At the ML-r²SCAN level, Mg2PdSn2 (space group C2/m) shows a resistivity × MFP along the best axis of 15 ×10⁻¹⁶ Ω m².
At the ML-r²SCAN level, tetragonal CrZr2VN4 (space group P4mm, No. 99) shows a resistivity × MFP along the best axis of 16 ×10⁻¹⁶ Ω m².
According to ML-r²SCAN, hexagonal Ga15CoCu15Ag (space group P-6m2, No. 187) has a resistivity × MFP along the best axis of 12 ×10⁻¹⁶ Ω m².
According to ML-r²SCAN, tetragonal La2GaAl7 (space group P4mm, No. 99) has a resistivity × MFP along the best axis of 13 ×10⁻¹⁶ Ω m².
According to ML-r²SCAN, orthorhombic V4SnC2Se (space group Pmmm, No. 47) has a resistivity × MFP along the best axis of 11 ×10⁻¹⁶ Ω m².
At the ML-r²SCAN level, orthorhombic Y3Pt2Si3 (space group Cmcm, No. 63) shows a resistivity × MFP along the best axis of 23 ×10⁻¹⁶ Ω m².
At the ML-r²SCAN level, trigonal Ta9Nb3Si2Te6Pd20 (space group P-31c, No. 163) shows a resistivity × MFP along the best axis of 20 ×10⁻¹⁶ Ω m².
According to ML-r²SCAN, hexagonal La3Al4Si2 (space group P-62m, No. 189) has a resistivity × MFP along the best axis of 31 ×10⁻¹⁶ Ω m².
According to ML-r²SCAN, trigonal TiCr4Mo3Se10S2 (space group P-3m1, No. 164) has a resistivity × MFP along the best axis of 84 ×10⁻¹⁶ Ω m².
According to ML-r²SCAN, orthorhombic ScV5Ga6 (space group Immm, No. 71) has a resistivity × MFP along the best axis of 18 ×10⁻¹⁶ Ω m².
At the ML-r²SCAN+U level, orthorhombic ScTl2CrRh5O14 (space group Pmmm, No. 47) shows a resistivity × MFP along the best axis of 35 ×10⁻¹⁶ Ω m².
At the ML-r²SCAN level, tetragonal CoRh9Ti2 (space group P4/mmm, No. 123) shows a resistivity × MFP along the best axis of 9 ×10⁻¹⁶ Ω m².